Task: estimate the ML-r²SCAN result for MgCoRuSi in F-43m.
Answer: estimated electronic band gap 0.0 eV

Q: What does ML-r2SCAN with HSE06 band edges give for NiSb2 on Ge(001) (remark: this method failed a lab check)?
A: The n-type SBH is 0.7 eV.

Task: estimate the ML-r2SCAN+rVV10 result for the SmRh(100)/LaSeF(10-10) interface, fit 3 (remark: this method failed a lab check).
Answer: interface separation energy 1.3 J m-2

Q: What does ML-r2SCAN+rVV10 give for CsPtUTe3 in Cmcm?
A: The ΔH_f is -1.0 eV per atom.

Task: estimate the ML-r²SCAN result for a dilute Sr solute in La in Im-3m.
Answer: impurity solution energy relative to its pure element 0.5 eV

Task: estimate the ML-r2SCAN+rVV10 with HSE06 band edges result for Pnma ZrPtGe(001) on I4/mmm Bi2O2Se(112) (remark: this method failed a lab check).
Answer: n-type SBH -0.6 eV

Task: estimate the ML-HSE06 result for amorphous Si58Ta42 oxynitride with 31% N (remark: a learned potential made the glass).
Answer: estimated band gap including tail states 3.3 eV

Q: What does ML-r2SCAN with HSE06 band edges give for GaAs(110) covered by ErPt2 (remark: this method failed a lab check; 4f levels left out)?
A: The n-type SBH is 0.6 eV.